Estimated by a model fitted to DFT

ML-estimated r2SCAN+rVV10 predicts that tetragonal Zr2Si (001)/monoclinic CuNbO3 (110) (remark: this method failed a lab check: work of separation) has a work of separation of 3.25 J/m².